Estimates from a network trained on simulations for real and hypothetical materials:

We ran ML-DFT (r2SCAN) on Sr3WO6 (R-3) and found that its shear modulus is 40 GPa.
We ran ML-DFT (r2SCAN) on a dilute Ga impurity in zirconium (P6/mmm, #191) and found that its heat of solution from its element is -0.8 eV.
When amorphous Ga36Zn32Sb32 oxide is calculated with ML-r²SCAN+rVV10 (remark: a learned potential made the glass), the formation energy is -1.7 eV/atom.
We ran ML-DFT (r2SCAN) on Sc2Hf10Ge7TeC2 (C2/c, #15) and found that its formation energy is -0.8 eV per atom.